Estimates, from a fitted model

The ML-estimated polycrystalline Poisson's ratio of I2O7 lies near 0.27.
Likewise, As2BiO8Tb possesses an ML-estimated bandgap of 3.7 eV.
KAg9Te5's ML-estimated formation enthalpy is -0.22 eV per atom.
The room-temperature ML-estimated formation enthalpy of BaCeO9Sr2Tc2 comes to -2.80 eV/atom.